Formula  Space group  System  Functional  Result
SnAlGeSe4  I-4  at 300 K  ML-r2SCAN  frequency below which heat is carried (50%) 25 cm-1
ThSe5  P2_1/m  -  ML-r2SCAN  zero point energy 24 meV/atom
YCu2Si2  P4/nmm  -  ML-r2SCAN  highest plasma frequency 5.2 eV
Mo2BeLi2Si3N8  P6_3/mmc  -  ML-HSE06  estimated least direct gap with spin-orbit coupling 2.5 eV
Sr2CaAs4  Fdd2  -  ML-r2SCAN+rVV10 and r2SCAN  electron polaron mass 0.5 m_e
YLiCs2F6  Fm-3m  calculated at 300 K  ML-r2SCAN  isochoric heat capacity 2.2 MJ/(m³ K)
Pt2Pd10Cu17Sc10  R-3m  -  ML-r2SCAN  elastic constant (C44) 44 GPa
Sc4Te3Se3  R3m  -  ML-r2SCAN+rVV10  highest phonon frequency 302 cm-1